Estimates for ideal, clean interfaces

## orthorhombic ScSi(111)/trigonal SrMg2As2(10-11) interface
estimated r²SCAN+rVV10 results
remark: this method failed a lab check: work of separation
W_sep: 0.99 J m⁻²

## Pb(001) on C(111) (diamond structure)
estimated r²SCAN+rVV10 results
remark: this method failed its lab check
W_sep: 0.52 J m⁻²

## orthorhombic CoAsS(120)/monoclinic ZnSiO3(110) interface
estimated r²SCAN+rVV10 results
W_sep: 0.62 J m⁻²

## Pnma ZrGe(110) on Pnma LaFeO3(100)
estimated r²SCAN+rVV10 results
remark: this method failed a lab check: work of separation
W_sep: 2.12 J m⁻²

## C15 LuIr2(110)/monoclinic InNbO4(010) interface
estimated r²SCAN+rVV10 results
remark: this method failed a lab check: work of separation
W_sep: 2.08 J m⁻²

## tetragonal TaMoN(001)/tetragonal Mo5Si3(100) interface
estimated r²SCAN+rVV10 results
W_sep: 2.49 J m⁻²

## AlB2-type YSi2(10-10)/tetragonal Hf3Ge2(111) interface
estimated r²SCAN+rVV10 results
W_sep: 2.9 J m⁻²

## orthorhombic Cu3Sn(001)/monoclinic Co2Al9(101) interface
estimated r²SCAN+rVV10 results
W_sep: 2.14 J m⁻²

## rhombohedral NiS(10-11)/trigonal SiTe2(01-11) interface
estimated r²SCAN+rVV10 results
W_sep: 0.58 J m⁻²

## monoclinic TaSe3(10-1)/hexagonal Nb4AlC3(0001) interface
estimated r²SCAN+rVV10 results
W_sep: 2.18 J m⁻²

## tetragonal Y2BiO2(001)/tetragonal SrMoO4(001) interface
estimated r²SCAN+rVV10 results
remark: this method failed a lab check: work of separation
W_sep: 2 J m⁻²

## cubic Ba3SnO(100)/B2 ErMg(110) interface
estimated r²SCAN+rVV10 results
W_sep: 1.39 J m⁻²